Surrogate-model predictions for known or invented materials (not simulated directly)

formula, method, remark, Young's modulus [GPa]
amorphous B56Nb44 oxide, ML-r2SCAN+rVV10, a learned potential made the glass, 51
amorphous Si91C7H2 at 2.420 g/cm³, ML-r2SCAN+rVV10, a learned potential made the glass, 127
amorphous Ni47Si53, ML-r2SCAN, a learned potential made the glass; the modulus is about 15% above a fully relaxed glass's, 151
amorphous Si78Y22 oxynitride with 76% N, ML-r2SCAN+rVV10, a learned potential made the glass, 177
amorphous Zr57Y19Hf16Bi8 oxide, ML-r2SCAN+rVV10, a learned potential made the glass, 129
amorphous In₇Ge₂₄Se₁₇S₅₂ (at.%), ML-r2SCAN+rVV10, a learned potential made the glass, 19
amorphous Al₀.₅₇Bi₀.₃₂Ca₀.₁₁O₀.₇₁N₀.₄₉, ML-r2SCAN+rVV10, a learned potential made the glass, 102
amorphous (TiO₂)₀.₄₉₆(Ta₂O₅)₀.₁₉₅(Bi₂O₃)₀.₁₅₈(La₂O₃)₀.₁₅, ML-r2SCAN+rVV10, a learned potential made the glass, 86
amorphous La53Nb42Hf5 oxide, ML-r2SCAN+rVV10, a learned potential made the glass, 80
"amorphous Nb₂O₅–B₂O₃ (92 mol% Nb₂O₅, 8 mol% B₂O₃)", ML-r2SCAN+rVV10, a learned potential made the glass, 62
amorphous Si52Y36Ca12 oxynitride with 20% N, ML-r2SCAN+rVV10, a learned potential made the glass, 103
amorphous (SiO₂)₀.₅₀₃(HfO₂)₀.₄₂₈(Sc₂O₃)₀.₀₇, ML-r2SCAN+rVV10, a learned potential made the glass, 95
amorphous Si63Hf28B9 oxide, ML-r2SCAN+rVV10, a learned potential made the glass, 69
amorphous Nb71Mg15Ge14 oxide, ML-r2SCAN+rVV10, a learned potential made the glass, 73
amorphous Ag₃₈Se₃₈S₂₄ (at.%), ML-r2SCAN+rVV10, a learned potential made the glass, 32
amorphous Zr48Bi28Hf19Te5 oxide, ML-r2SCAN+rVV10, a learned potential made the glass, 96